Estimates for ideal, clean interfaces

surrogate r²SCAN+rVV10 predicts that hexagonal SrAg5 (0001) grown on trigonal GaAsO4 (0001) (remark: this method failed a lab check: work of separation) has a work of interfacial separation of 2.07 J/m^2.